# Learned estimates of DFT results (not simulated directly)

cubic La₂Hf₂O₇ (110) on rhombohedral Bi₂Se₃ (0001) / ML-r2SCAN+rVV10 (remark: this method failed a lab check) / ideal work of separation: 0.27 J/m²
I4/mmm NbPd3(001) on P63/mmc Ti2AlC(0001) / ML-r2SCAN+rVV10 (remark: this method failed a lab check) / ideal work of separation: 4.90 J/m²
orthorhombic NiSi (001) on loellingite FeAs₂ (010) / ML-r2SCAN+rVV10 (remark: this method failed a lab check) / ideal work of separation: 1.97 J/m²
cubic AlP (110) on cubic CaO (100) / ML-r2SCAN+rVV10 (remark: this method failed a lab check) / ideal work of separation: 0.84 J/m²
Cmcm YSi(010) on C2/m As2Te3(201) / ML-r2SCAN+rVV10 (remark: this method failed a lab check) / ideal work of separation: 1.63 J/m²
Pnma PtSi(101) on C2/c SrAl4O7(100) / ML-r2SCAN+rVV10 (remark: this method failed a lab check) / ideal work of separation: 0.91 J/m²
tetragonal CdSnP₂ (110) on rhombohedral NaTlO₂ (101̄4) / ML-r2SCAN+rVV10 (remark: this method failed a lab check) / ideal work of separation: 0.95 J/m²
SiO₂ (001) (P4₁2₁2) on orthorhombic Na₂PtO₂ (010) / ML-r2SCAN+rVV10 (remark: this method failed a lab check) / ideal work of separation: 2.04 J/m²